Zr$_{2}$Mg$_{3}$O$_{7}$ (space group P$\bar{4}$2$_{1}$m, No. 113) by ML-DD-r2SCANH with spin-orbit coupling → estimated band gap 6.14 eV